Rough figures, taken from calculations and perturbed at random

crystal  space group  case  theory  remark  result
Si  Fd-3m  mobile interstitial Na, q = +1, diamond-cubic  approximate HSE06  -  migration barrier (in all three dimensions) 1.35 eV
cubic BN  -  C on N's site next to a vacancy of N  approximate HSE06  C_N–v_N can rearrange into a lower defect; v_N can rearrange into a lower defect  energy released by the reaction C_N(-1) + v_N(+1) → C_N–v_N(0) 1.1 eV
SiC  F-43m  substitutional Te on the Si sublattice diffusing with a Si vacancy carrying total charge 0, 3C  approximate r2SCAN  r2SCAN's barrier changed by +0.47 eV from the smaller supercell to the larger, so it may not be converged in the cell's size; The program warned of excitonic_instability at the lowest form or on the highest hop, so an electronic state may not be the lowest; At the highest saddle the closed shell isn't the lowest electronic state  kinetic barrier to long-range diffusion (in all three dimensions) 5.56 eV
α-Al2O3  R-3c  Zn substituting for Al with substitutional Zn on the Al site as its nearest neighbour  approximate HSE06  -  transition level above valence band (+1/0) 0.32 eV
HfZrO4  Pc  Mg on Hf's site next to Mg on Hf's site, an ordered alloy  approximate HSE06  the host may rearrange around Mg_Hf–Mg_Hf(-2); Mg_Hf–Mg_Hf(-4) can rearrange into a lower defect; Mg_Hf–Mg_Hf(-4) may not be converged  transition level above valence band (-2/-4) 2.02 eV
monoclinic HfO2  -  F at a site normally held by O next to one Y atom in place of a host Hf atom  approximate HSE06  -  energy released by the reaction F_O(+1) + Y_Hf(-1) → F_O–Y_Hf(0) 0.61 eV